Approximate values: calculated results with some random noise added.

If you need the change in electron Schottky barrier height for In for Si in plane 3 (site 1, with 4 Si as neighbours) at a contact of amorphous Ti0.50Si0.50 on Si, sample 11, approximate HSE06 + SOC gives about 0.2 eV.
Result for the aluminum-vacancy pair (Al_Y–V_O) in cubic Y₂O₃ (Ia3̄), approximate r²SCAN level, lowest energy found relative to the nearest-neighbour configuration for defects 4.47 Å apart in charge state +2: about 1.1 eV.
The approximate PBE0 transition level ε(3+/2+) measured from the VBM for N on O's site next to N on O's site in monoclinic HfO2 (P21/c) is 2.70 eV.
Entry for the silicon-tantalum pair (Si_Hf–Ta_Hf) in ferroelectric orthorhombic HfO₂ (remark: some electrons of Si_Hf–Ta_Hf(-6) may be the host's own; Si_Hf–Ta_Hf(-6) may not be converged; the host may rearrange around Si_Hf–Ta_Hf(-6)): approximate r²SCAN metastable transition level ε(5−/6−) measured from the VBM = 5.1 eV.
Question: For N on O's site next to P on Si's site in HfSiO4 (I41/amd), what is the binding energy (neutral pair from neutral constituents, energy released on pairing) in approximate HSE06? Answer: 5.43 eV.
Estimated metastable transition level ε(−/2−) measured down from the CBM for the lithium-vacancy pair (Li_Ga–V_O) in β-Ga₂O₃ (approximate HSE06): 1.63 eV.
Evaluating the energy on the Ga site in the third GaAs atomic layer relative to the main interface site for a substitutional Sc impurity (Al or Ga site) at the Al₀.₂₅Ga₀.₇₅As/GaAs(001) interface (1.56×10¹⁴ atoms/cm²) with approximate r²SCAN gives about 0.07 eV.
What does approximate HSE06 give for the binding energy (neutral pair from neutral constituents, energy released on pairing) of the silicon-titanium pair (Si_Ga–Ti_Ga) in beta-Ga₂O₃? about 0.2 eV.
At the approximate r²SCAN level, the GB segregation free energy for ruthenium containing dissolved magnesium at 550 kelvin is -0.67 eV.
